{"formula": "Ba3Y2O5I2", "sg": "#139", "xc": "ML-r²SCAN", "distance to the next valence band [eV]": 0.000}
{"formula": "cesium rubidium titanium selenide (CsRbTiSe3)", "sg": "#63", "xc": "ML-r2SCAN+rVV10", "distance to the next valence band [eV]": 0.044}
{"formula": "PtP2Se6", "sg": "#146", "xc": "ML-r2SCAN+rVV10", "distance to the next valence band [eV]": 0.096}
{"formula": "C10H7Cl5O2", "sg": "Cc", "xc": "ML-r2SCAN+rVV10", "distance to the next valence band [eV]": 0.001}
{"formula": "Rb3HI2", "sg": "#164", "xc": "ML-r2SCAN+rVV10", "distance to the next valence band [eV]": 1.034}
{"formula": "MgZn3O4", "sg": "Pmn21", "xc": "ML-r²SCAN", "distance to the next valence band [eV]": 0.000}
{"formula": "Na2ZrSe2S", "sg": "#12", "xc": "ML-r²SCAN", "distance to the next valence band [eV]": 0.006}
{"formula": "Rb2HgI2F2", "sg": "#139", "xc": "ML-r2SCAN+rVV10", "distance to the next valence band [eV]": 0.013}